Rough figures, taken from calculations and perturbed at random.

Approximate r²SCAN+rVV10 with HSE06 band edges conduction band offset of Sc2Te3 with respect to BaTiO3 for Fddd Sc2Te3(001) grown on Amm2 BaTiO3(010): -0.22 eV.
Approximate DFT-HSE06 | H_i at the Ge/Si(111) heterointerface (incorporated dose: 1.95x10^14 at/cm2) | segregation energy from bulk Ge | 0.01 eV
We consider a vacancy of Ca next to a vacancy of Ca in CaF2 (Fm-3m) (remark: the host may rearrange around v_Ca–v_Ca(0); the host may rearrange around v_Ca–v_Ca(-1)), for which the approximate DFT-r2SCAN (0/-) thermodynamic transition level above the valence band edge is 0.96 eV.
Using approximate r²SCAN+rVV10 with HSE06 band edges, we find that the valence band offset of TlSe with respect to LaBr3 for I4/mcm TlSe(100) grown on P6_3/m LaBr3(10-10) is 2.12 eV.
Question: For P replacing N at the interface between In0.25Ga0.75N and the GaN(0001) substrate (incorporated dose: 2.85x10^14 at/cm2), what is the E_seg (relative to bulk In0.25Ga0.75N) in approximate DFT-r2SCAN? Answer: about -0.2 eV.
The approximate r²SCAN with hybrid band edges functional places the conduction band offset (Hf0.5La0.5O1.27N0.32 relative to InSb) for the a-Hf0.5La0.5O1.27N0.32/InSb insulator-semiconductor interface (remark: a learned potential made the glass; this method failed its lab check) at 2.83 eV.
The approximate r²SCAN+rVV10 with HSE06 band edges data give the conduction band offset of MoSTe with respect to MoTeSe for a bilayer with MoSTe on top of MoTeSe as 1.08 eV.
The approximate r²SCAN with HSE06 band edges value of the hole injection barrier for Si(111) with a HfCo overlayer (remark: this method failed its lab check) is about 0.5 eV.
Density functional theory with approximate DFT-HSE06 puts the Eb for neutral defects (energy released on pairing) for a complex of a substitutional N atom and a substitutional Se atom in diamond cubic Si at 2.09 eV.
For Zr-doped Ta at 700 K, approximate DFT-r2SCAN gives the GB segregation energy at the energetically preferred site as -1.1 eV.
The approximate HSE06 with spin–orbit coupling number for the conduction band offset of Al0.25Ga0.75As with respect to Hg0.5Zn0.5S of Hg0.5Zn0.5S/Al0.25Ga0.75As on Ge(110) (remark: this method failed a lab check: barrier for electrons) is 1.1 eV.
Density functional theory with approximate HSE06 with spin–orbit coupling puts the valence band offset of GaAs0.3125Sb0.6875 with respect to GaAs0.625Sb0.375 for the GaSb0.6875As0.3125/GaSb0.375As0.625 heterojunction (substrate: InP(110)) at about 0.5 eV.
Method: approximate HSE06 with spin–orbit coupling; property: valence band offset of Zn0.1875Mg0.8125Se with respect to ZnTe; structure: Zn0.1875Mg0.8125Se/ZnTe on InP(001); value: about -1.77 eV.
The entry for migration of the Ca interstitial in Ga2O3 (C2/m, β-phase, 2+ charge state) records the approximate DFT-r2SCAN two-dimensional migration barrier ΔEm in the (2 0 -1) plane (upper limit) as about 1.59 eV.
Note that the approximate DFT-HSE06 Eb for neutral defects (energy released on pairing) for a complex of a substitutional Be impurity at the In site and a substitutional O impurity at the P site in zinc blende InP (F-43m) is 2.13 eV.
